K₂Ag₃AuSe₃ in C2/m / ML-r2SCAN+rVV10 / enthalpy of formation: -0.57 eV/atom
Hf₂Ta₄Al₃C₃ in C2/c / ML-r2SCAN / enthalpy of formation: -0.68 eV/atom
Hf₃InCu₃Sn₂Pt₃ in F4̄3m / ML-r2SCAN / enthalpy of formation: -0.67 eV/atom
Tl₂MnSe₂ in Ibam / ML-r2SCAN+rVV10 / enthalpy of formation: -0.61 eV/atom
Bi3InSe6 in R3m / ML-HSE06+D3 / enthalpy of formation: -0.45 eV/atom
CsAu₃Al₂ in P6/mmm / ML-r2SCAN / enthalpy of formation: -0.33 eV/atom
Sr₂Pd₃PtSb₄ in P3̄m1 / ML-r2SCAN / enthalpy of formation: -0.80 eV/atom
BaCeAs₂ in P1̄ / ML-r2SCAN+rVV10 / enthalpy of formation: -1.50 eV/atom
U₆GeSe₃S₂ in C2/m / ML-r2SCAN+rVV10 / enthalpy of formation: -1.42 eV/atom
Ba3Ca3Ag4As4P4 in P4 / ML-r2SCAN / enthalpy of formation: -0.91 eV/atom
Pt₂SnO₆ in Pnnm / ML-r2SCAN / enthalpy of formation: -1.01 eV/atom
La3Ge4 in C2/c / ML-r2SCAN / enthalpy of formation: -0.88 eV/atom